formula & symmetry & theory & lattice vibrational free energy at 50 K [meV atom⁻¹] \\
\hline
alpha-UO2(OH)2 & - & ML-r²SCAN+rVV10 & 136 \\
BaSc6InCuS18 & Pna21 & ML-r²SCAN+rVV10 & 41 \\
Co2Ge3O8 & C2/m & ML-r²SCAN+U & 76 \\
GeB & Cmcm & ML-DFT-r2SCAN & 75 \\
C4Li4O4Ti2 & P21/c & ML-r²SCAN+rVV10 & 87 \\
Nb4Fe2N & Fd-3m & ML-DFT-r2SCAN & 44 \\
KSr3SbO6 & R-3c & ML-DFT-r2SCAN & 52 \\
AcThPaO6 & P-1 & ML-DFT-r2SCAN & 54 \\
FeCa & P4/mmm & ML-DFT-r2SCAN & 27 \\
AgLa4AlSe8 & P-42m & ML-r²SCAN+rVV10 & 24 \\
RbMgF3 & P63/mcm & ML-r²SCAN+U & 47 \\
Sc2BeBiSb & Cmc21 & ML-r²SCAN+rVV10 & 36 \\